Surrogate-model predictions

{"formula": "monoclinic O₂Zr", "case": "V_Zr–V_Zr complex", "xc": "surrogate DFT-HSE06", "pair binding energy (energy cost of separating the pair) for neutral defects [eV]": 1.06}
{"formula": "ZB AsGa", "case": "In_Ga–Na_Ga complex", "xc": "estimated DFT-HSE06", "pair binding energy (energy cost of separating the pair) for In_Ga[0] + Na_Ga[2−] -> (In_Ga–Na_Ga)[2−] [eV]": -0.05}
{"formula": "cubic diamond (C)", "case": "Si_C–Cᵢ complex", "xc": "surrogate DFT-HSE06", "pair binding energy (energy cost of separating the pair) for neutral defects [eV]": 1.21}
{"formula": "α-OSn", "case": "La_Sn–Y_Sn complex", "xc": "surrogate DFT-HSE06", "pair binding energy (energy cost of separating the pair) for La_Sn[1−] + Y_Sn[1+] -> (La_Sn–Y_Sn)[0] [eV]": 0.3}
{"formula": "MoS2", "sg": "P63/mmc", "case": "Bi migration by the interstitial mechanism, bulk 2H, charge +1", "xc": "ML-predicted DFT-r2SCAN", "migration barrier [eV]": 1.16}
{"formula": "zinc-blende SeZn", "case": "Mn_Zn–Cuᵢ complex", "xc": "estimated DFT-HSE06", "remark": "shallow levels aren't counted", "E(1+/0) - E_VBM [eV]": 1.37}
{"formula": "monoclinic Ga₂O₃", "case": "P_O–Fᵢ complex", "xc": "ML-estimated DFT-HSE06", "remark": "shallow levels aren't counted", "E(2+/0) - E_VBM [eV]": 2.18}
{"formula": "3C-CSi", "case": "Ga_C–Pd_Si complex", "xc": "surrogate DFT-HSE06", "pair binding energy (energy cost of separating the pair) for Ga_C[1+] + Pd_Si[1+] -> (Ga_C–Pd_Si)[2+] [eV]": 1.5}
{"formula": "Ag", "sg": "Fm-3m", "case": "Lu migration by the vacancy mechanism, fcc, on Ag's site, paired with a vacancy of Ag", "xc": "estimated DFT-r2SCAN", "migration barrier [eV]": 0.95}
{"formula": "fluorite CaF₂", "case": "As_F–Cuᵢ complex", "xc": "ML-DFT-HSE06", "pair binding energy (energy cost of separating the pair) for As_F[3+] + Cuᵢ[2+] -> (As_F–Cuᵢ)[5+] [eV]": -1.17}
{"formula": "HfO₂", "sg": "Pca2₁, No. 29", "case": "W_Hf–Naᵢ complex", "xc": "surrogate DFT-HSE06", "pair binding energy (energy cost of separating the pair) for neutral defects [eV]": 1.32}
{"formula": "diamond-cubic Si", "case": "silicon-vacancy-assisted migration of silicon-site bromine, q = -1", "xc": "surrogate DFT-HSE06", "migration barrier [eV]": 1.8}
{"formula": "zinc-blende ZnTe", "case": "B on Zn's site next to Mg on Zn's site", "xc": "ML-predicted DFT-HSE06", "pair binding energy (energy cost of separating the pair) for B_Zn[1−] + Mg_Zn[0] -> (B_Zn–Mg_Zn)[1−] [eV]": 0.14}
{"formula": "bixbyite O₃Sc₂", "case": "selenium diffusing interstitially, q = -2", "xc": "ML-estimated DFT-r2SCAN", "migration barrier [eV]": 1.84}
{"formula": "bixbyite In2O3", "sg": "Ia-3", "case": "La on In's site next to Y on In's site", "xc": "ML-predicted DFT-HSE06", "pair binding energy (energy cost of separating the pair) for Fermi level at the host's own trapped hole's level [eV]": 0.08}
{"formula": "α-quartz GeO₂", "case": "tungsten diffusing interstitially, q = +3", "xc": "ML-predicted DFT-r2SCAN", "migration barrier [eV]": 1.46}